formula	space group	case	theory	remark	result
Er₃Si₅ contact to GaSb (110)	-	-	ML-r²SCAN	-	specific interfacial energy 0.15 J/m2
BiCo₂Y₅	I4/mcm, tetragonal	-	ML-r²SCAN	-	enthalpy of formation -0.32 eV atom⁻¹
TiO₂ (112) (I4₁/amd)/cubic Gd₂O₃ (110) interface	-	-	ML-r2SCAN+rVV10	this method failed a lab check	work of separation 1.42 J/m2
PaSe₆Sn₂Tl₃	C2/m, monoclinic	-	ML-r²SCAN	-	electron effective mass 12.3 mₑ
C24H30Ho2O18P6	P21212	-	ML-HSE06	4f levels left out	estimated band gap E_g 5.03 eV
amorphous S₂₉Sb₁₈Se₄₂Te₁₁	-	-	ML-r2SCAN+D3	a learned potential made the glass	formation energy E_f -0.02 eV atom⁻¹
Al₃Te₄ (100) surface	C2/m, monoclinic	-	ML-RPBE	-	surface energy per unit area 0.03 J/m2
monolayer PdSe₂ in contact with Re (101̄0)	-	-	ML-r2SCAN+rVV10 with HSE06 band edges	this method failed a lab check	n-type barrier height 1.26 eV
FLuO	P4/nmm, tetragonal	-	ML-r²SCAN	-	ε_elec from r2SCAN 3.33
Ag₂PdPtTa₂V₁₈ (321) surface	Pm3̄, cubic	-	ML-r²SCAN	-	surface energy per unit area 2.63 J/m2
AlRu₃ (202̄1) surface	P6₃/mmc, hexagonal	-	ML-r²SCAN	-	vacuum work function 4.83 eV
Cd₄F₆O	P4₂/nmc, tetragonal	-	ML-r²SCAN	-	lattice contribution to the thermal conductivity at 300 K (directional average, single isotope per element, r2SCAN + BTE) 3.24 W m⁻¹ K⁻¹
B₂CaO₄	P2₁/c, monoclinic	-	ML-r²SCAN	-	rigidity modulus 93 GPa
La₅Sc₅Sn₆	Amm2, orthorhombic	-	ML-r²SCAN	-	free-carrier plasma frequency 1.43 eV
CuPbRu (101) surface	Pnma, orthorhombic	-	ML-RPBE	-	adsorption energy of atomic hydrogen at the GGA-RPBE level -0.45 eV
Fd-3m Ti2C(111) on Ia-3 Gd2O3(110)	-	-	ML-r2SCAN+rVV10	this method failed a lab check	work of separation 2.24 J/m2
GaAs/Zn0.125Cd0.25Mg0.625S on GaAs(110)	-	-	ML-HSE06 with spin–orbit coupling	this method failed a lab check	conduction band offset of Zn₀.₁₂₅Cd₀.₂₅Mg₀.₆₂₅S with respect to GaAs 0.11 eV
InAs/AlP₀.₄₃₇₅Sb₀.₅₆₂₅ heterojunction on a (001) InP substrate	-	-	ML-HSE06 with spin–orbit coupling	this method failed a lab check	conduction band offset of AlP₀.₄₃₇₅Sb₀.₅₆₂₅ with respect to InAs 0.88 eV
CsK₂O₅Pu (011) surface	Immm, orthorhombic	-	an ML model of the study of adsorption in HSE06 (starting from r2SCAN's structures)	-	HSE06 adsorption energy of OH 1.57 eV
CdNiO₅Rh₂	P1, triclinic	-	ML-HSE06	-	estimated band gap E_g 2.21 eV
hexagonal Ti₂AlC (0001)/β-Ta₂N (101̄0) interface	-	-	ML-r2SCAN+rVV10	this method failed a lab check	work of separation 4.51 J/m2
Ga₂MgS₄	I4̄, tetragonal	at 300 K	ML-r²SCAN	-	lattice contribution to thermal conductivity in the isotopically pure limit 10.8 W m⁻¹ K⁻¹
O₃SnTi (011̄2) surface	R3̄, rhombohedral	-	ML-r2SCAN+U+rVV10	-	E_vac − E_VBM 5.35 eV
scheelite-structured HfGeO₄ (001)–Ga (010) interface	-	-	ML-r2SCAN+rVV10 with HSE06 band edges	-	n-type barrier height 1.71 eV